These calculated values have been blurred a little, so none is exact

approximate HSE06 predicts that a complex of a vacancy on the Ga sublattice and substitutional F on the O site at nearest-neighbour separation in beta-Ga2O3 (space group C2/m) has a (+1/0) level measured from the valence band maximum of 1.03 eV. approximate r2SCAN predicts that Hf atom at an interstitial site in charge state +4 in La2O3 (hexagonal) has a rate-limiting migration barrier (within the (0 0 1) plane) of 1.2 eV. approximate HSE06 gives the Al_Si-Se_Si pair in diamond cubic Si a binding energy (positive if they attract) (Al_Si(-1) + Se_Si(+1) → Al_Si–Se_Si(0)) of 1.23 eV. approximate HSE06 gives the S_O substitutional defect in the first coordination shell of an interstitial H atom in monoclinic HfO2 (remark: a level of S_O–H_i may be missing) an association energy for S_O(+2) + H_i(+1) → S_O–H_i(+3) of -0.24 eV. approximate HSE06 predicts that a nearest-neighbor pair of Sb replacing a Si atom and substitutional P on the Ge sublattice in zinc-blende SiGe (space group F-43m) (an ordered alloy) (remark: P_Ge–Sb_Si(+2) can rearrange into a lower defect) has a +2/+1 level, VBM-referenced of 0.97 eV. approximate HSE06 predicts that substitutional Si on the Al sublattice next to the O vacancy in rhombohedral LaAlO3 (space group R-3c) has a binding energy (positive if they attract) (Si_Al(+1) + v_O(+2) → Si_Al–v_O(+3)) of -0.11 eV. approximate HSE06 predicts that the O vacancy as a nearest neighbour of substitutional Sn on the In site in InGaZnO4 (space group P2/m) (an ordered alloy) has a binding energy of the +3 complex of -0.82 eV. approximate HSE06 gives the 1NN complex of substitutional Si on the In site with Sn on the In sublattice in zinc-blende InP (space group F-43m) (remark: at or just beyond a band edge in HSE06) a thermodynamic charge transition level (+2/+1) from the valence band of 1.22 eV. approximate r2SCAN predicts that interstitially diffusing Mn [+2] in ZnS (zinc-blende, unpaired electrons: 5) has a migration enthalpy (in all three dimensions) of 0.56 eV. approximate HSE06 predicts that Zn on Ga's site next to a vacancy of Ga in zinc-blende GaAs (space group F-43m) (remark: Zn_Ga–v_Ga can rearrange into a lower defect; v_Ga can rearrange into a lower defect) has a binding energy (positive if they attract) (Fermi level at the conduction band's bottom) of -0.59 eV. approximate HSE06 gives substitutional Ti on the Al sublattice paired with a Zr_Al substitution in w-AlN a Fermi-level-dependent binding energy at the conduction band's bottom of 0.4 eV. approximate HSE06 predicts that one Cl atom in place of a host O atom adjacent to one Mg atom in place of a host Cu atom in Cu2O (space group Pn-3m) (remark: Cl_O–Mg_Cu(0) can rearrange into a lower defect; Cl_O–Mg_Cu can rearrange into a lower defect) has a binding energy (positive if they attract) (Fermi level at mid-gap) of 0.29 eV. approximate HSE06 predicts that Hf on Zr's site next to N on O's site in monoclinic ZrO2 (remark: Hf_Zr–N_O(+5) may not be converged) has a transition level above valence band (+5/+4) of 0.82 eV. approximate HSE06 gives B on Si's site next to interstitial H in β-Si3N4 a charge-conserving binding energy for B_Si(-1) + H_i(-1) → B_Si–H_i(-2) of 0.09 eV. approximate HSE06 gives a vacancy of Al next to a vacancy of O in θ-Al2O3 (space group C2/m) a binding energy for v_Al(0) + v_O(+2) → v_Al–v_O(+2) of 1.71 eV. approximate HSE06 gives the Li_Zn substitutional defect and one Li atom in place of a host Zn atom side by side in zinc-blende ZnSe a binding energy at E_F = the conduction band's bottom of -0.15 eV. approximate HSE06 gives interstitial Zn atoms, q = 0 in SnO (space group P4/nmm) (tetragonal) a migration enthalpy (within the (0 0 1) plane) of 0.6 eV. approximate r2SCAN predicts that interstitially diffusing Ni carrying total charge 0 in WSe2 (space group P63/mmc) (bulk 2H) has a diffusion barrier (within the (0 0 1) plane) of 1.33 eV. approximate HSE06 gives a vacancy left by a missing Mg atom directly beside a single Mg vacancy in rock-salt MgO (remark: v_Mg–v_Mg(-4) may not be converged) a transition level above valence band (-3/-4) of 2.25 eV. approximate HSE06 gives P replacing a S atom next to a vacancy on the S site in 2H-MoS2 (space group P63/mmc) a transition level for 0/-1 relative to the VBM of -0.02 eV. approximate HSE06 predicts that Nb substituting for Ti paired with a vacant Ti site at nearest-neighbour distance in tetragonal SrTiO3 (remark: sensitive to the host's soft mode; the perfect host can distort, which the reference lacks; the host may rearrange around Nb_Ti–v_Ti(+1); Nb_Ti–v_Ti can rearrange into a lower defect; the host may rearrange around v_Ti(0); v_Ti can rearrange into a lower defect) has an energy gain upon Nb_Ti(+1) + v_Ti(0) → Nb_Ti–v_Ti(+1) of 0.78 eV. approximate HSE06 gives zinc at a gallium site next to a fluorine atom at an interstitial site in wurtzite GaN (space group P63mc) (remark: Zn_Ga–F_i can rearrange into a lower defect) a 0/-1 level, VBM-referenced of 1.44 eV. approximate HSE06 gives substitutional N on the O sublattice paired with N replacing an O atom in cassiterite (SnO2) a binding energy for all-neutral constituents of 0.04 eV. approximate HSE06 predicts that the Ge_Si substitutional defect in the first coordination shell of an interstitial Cu atom in α-quartz SiO2 (space group P3221) has a location of ε(+2/+1) above the valence band edge of 1.61 eV. approximate HSE06 gives a nearest-neighbor pair of oxygen replacing a nitrogen atom and substitutional oxygen on the nitrogen sublattice in sinoite (Si2N2O) (remark: the host may rearrange around O_N–O_N(0)) a distance of the +2/0 level below the conduction band of 3.95 eV. approximate HSE06 gives boron replacing a beryllium atom paired with lithium on the beryllium site in wurtzite BeO a thermodynamic charge transition level (+1/0) from the valence band of 0.09 eV. approximate HSE06 gives the nearest-neighbour pair of F on the C sublattice and the Sc-on-Si substitution in 4H-SiC (space group P63mc) a thermodynamic +1/0 level above the valence band of 1.57 eV. approximate HSE06 gives Sb in place of one Ge atom next to a Sb_Ge substitution in germanium a fixed-charge binding energy for Sb_Ge(+1) + Sb_Ge(+1) → Sb_Ge–Sb_Ge(+2) of -0.73 eV. approximate HSE06 predicts that a nearest-neighbor pair of an extra, interstitial oxygen atom and a Ge_Y substitution in bixbyite Y2O3 (remark: the host may rearrange around Ge_Y–O_i(+3)) has a position of the +3/+2 level above the VBM of 0.45 eV. approximate HSE06 predicts that one Al atom in place of a host Si atom immediately neighbouring Si at a site normally held by Hf in hafnon, HfSiO4 (remark: Al_Si–Si_Hf(+1) can rearrange into a lower defect; Al_Si–Si_Hf can rearrange into a lower defect; the host may rearrange around Al_Si–Si_Hf(+1)) has an association energy for Al_Si(0) + Si_Hf(+1) → Al_Si–Si_Hf(+1) of 0.79 eV. approximate r2SCAN predicts that Cr(i) [+1] in GaSb (zinc-blende, unpaired electrons: 5) has a migration barrier (in all three dimensions) of 1.04 eV. approximate HSE06 gives the nearest-neighbour pair of an empty O lattice site and an extra H atom between lattice sites in bixbyite In2O3 (space group Ia-3) (remark: the atom fills the vacancy) a transition level for +3/+1 relative to the VBM of 1.99 eV.